Estimated by a model fitted to DFT

At the surrogate r²SCAN+rVV10 level, I4/mmm Na4OI2(001) on Fd-3m Ca2Ta2O7(100) shows a work of separation of 0.45 J/m².
According to surrogate r²SCAN+rVV10, Sb(0001) on TaSi2(0001) (C40 structure) (remark: this method has passed no lab check, and failed one on pairs that react) has a work of separation of 1.22 J/m².
According to surrogate r²SCAN+rVV10, V(110) on Pd2Si(0001) (Fe2P structure) (remark: this method has passed no lab check, and failed one on pairs that react) has a work of separation of 3.96 J/m².
At the surrogate r²SCAN+rVV10 level, RbSmS2(0001) [R-3m] grown on ZnTe(111)B [F-43m] shows a work of separation of 0.48 J/m².
At the surrogate r²SCAN+rVV10 level, Fe3O4(100) [Fd-3m] grown on PbSe(100) [Fm-3m] (remark: this method failed a lab check: work of separation) shows a work of separation of 1.06 J/m².
According to surrogate r²SCAN+rVV10, Rb2HgO2(001) [I4/mmm] grown on ZrOS(100) [P213] has a work of separation of 1.24 J/m².
At the surrogate r²SCAN+rVV10 level, Ca(110) [Fm-3m] grown on Hf2Te(001) [C2/m] shows a work of separation of 1.1 J/m².
According to surrogate r²SCAN+rVV10, Ti8C5(01-12) [R-3m] grown on CaGa2As2(11-20) [R-3m] (remark: this method failed a lab check: work of separation) has a work of separation of 2.23 J/m².
At the surrogate r²SCAN+rVV10 level, Pm-3m ScPd3(100) on Pa-3 PdAs2(110) shows a work of separation of 2.54 J/m².
At the surrogate r²SCAN+rVV10 level, MoSi2(110) [I4/mmm] grown on ZrB2(10-11) [P6/mmm] shows a work of separation of 3.63 J/m².
At the surrogate r²SCAN+rVV10 level, HfW2(100) [Fd-3m] grown on MgTe(11-20) [P63mc] (remark: this method failed a lab check: work of separation) shows a work of separation of 2.19 J/m².
At the surrogate r²SCAN+rVV10 level, the NiAl(110)/Zr-terminated orthorhombic perovskite-structured CaZrO3(010) interface (remark: this method failed a lab check: a work of adhesion's change between two substrates) shows a work of separation of 1.27 J/m².
According to surrogate r²SCAN+rVV10, R-3m RbTbS2(10-11) on Fm-3m BaO(100) has a work of separation of 0.37 J/m².
At the surrogate r²SCAN+rVV10 level, MoP(0001) [P-6m2] grown on Te4O9(0001) [R-3] (remark: this method failed a lab check: work of separation) shows a work of separation of 2.41 J/m².
According to surrogate r²SCAN+rVV10, HfO2(010) [Pbca] grown on ZrS3(001) [P21/m] has a work of separation of 0.29 J/m².
According to surrogate r²SCAN+rVV10, Pm-3m YZn(100) on I4/m Ta4N5(001) has a work of separation of 3.24 J/m².
According to surrogate r²SCAN+rVV10, Ca(111) on ZrSi(111) (FeB structure) (remark: this method has passed no lab check, and failed one on pairs that react) has a work of separation of 1.85 J/m².
At the surrogate r²SCAN+rVV10 level, SrAl4O7(100) [C2/c] grown on BeSiN2(100) [Pna21] shows a work of separation of 1.8 J/m².
At the surrogate r²SCAN+rVV10 level, WSi2(001) [I4/mmm] grown on Hf3Te2(001) [I4/mmm] shows a work of separation of 0.73 J/m².
At the surrogate r²SCAN+rVV10 level, Fm-3m HgF2(110) on Fm-3m CdO(100) shows a work of separation of 1.05 J/m².
According to surrogate r²SCAN+rVV10, CdGeAs2(101) [I-42d] grown on GeTe(11-20) [R3m] has a work of separation of 0.47 J/m².
According to surrogate r²SCAN+rVV10, LuPO4(110) [I41/amd] grown on AgCoO2(0001) [P63/mmc] has a work of separation of 0.67 J/m².
At the surrogate r²SCAN+rVV10 level, Li(110) on NiGe(011) (MnP structure) (remark: this method has passed no lab check, and failed one on pairs that react) shows a work of separation of 2.28 J/m².
According to surrogate r²SCAN+rVV10, MoO3(100) [Pnma] grown on CuBSe2(101) [I-42d] has a work of separation of 0.55 J/m².
At the surrogate r²SCAN+rVV10 level, Fd-3m ZnGa2O4(110) on P-62m SrP(10-10) shows a work of separation of 1.79 J/m².
At the surrogate r²SCAN+rVV10 level, Sc2C(0001) [P-3m1] grown on NdS(100) [Fm-3m] shows a work of separation of 1.41 J/m².
At the surrogate r²SCAN+rVV10 level, Cu(111) [Fm-3m] grown on Ba2Bi2O5(10-1) [P21/c] (remark: this method failed a lab check: work of separation) shows a work of separation of 0.76 J/m².
According to surrogate r²SCAN+rVV10, Fm-3m Au(100) on Pnma LaYO3(100) (remark: this method failed a lab check: work of separation) has a work of separation of 1.07 J/m².
At the surrogate r²SCAN+rVV10 level, BaAgSb(10-10) [P63/mmc] grown on OsSi(110) [P213] shows a work of separation of 1.53 J/m².
According to surrogate r²SCAN+rVV10, Al2O3(100) [C2/m] grown on CuScO2(11-20) [P63/mmc] has a work of separation of 1.09 J/m².
At the surrogate r²SCAN+rVV10 level, WN(10-10) [P-6m2] grown on NbIr3(110) [Pm-3m] shows a work of separation of 3.17 J/m².
At the surrogate r²SCAN+rVV10 level, LaMg3(110) [Fm-3m] grown on HfMo2(100) [Fd-3m] shows a work of separation of 2.85 J/m².